Estimates, from a fitted model

# ML-estimated index of refraction; ML-estimated modulus of elasticity [gigapascals]
sodium gallium sulfide NaGaS₂ 2.10 39.3
KFeCuAs₂O₈ 1.84 78
barium titanium molybdenum oxide Ba₂TiMoO₆ 1.96 234
Ca3Ga2O6 1.85 139
KYSi₂O₆ 1.62 103
calcium titanium iron oxide Ca₃Ti₃Fe₂O₁₂ 2.26 211
RbOCP 1.74 18.7
CsAuC₂N₂ 1.67 18.1
Nb₀.₇₆Ta₀.₂₄BO₄ 2.27 370
HgH₄Br₃N (P4/mmm) 1.90 16.5
H₄Li₂MoO₆ 1.62 37.0
Al₂B₃Sn₃O₁₂ 1.94 155
Na7FeH2C4O12F4 1.48 52
lanthanum scandium vanadium oxide La₂ScVO₇ 2.11 144
CoCu₄WO₁₃N₂ 2.04 70
Sr₂MgAs₂(H₂O₅)₂ 1.68 98
TlHg2SbSe4 3.34 28.9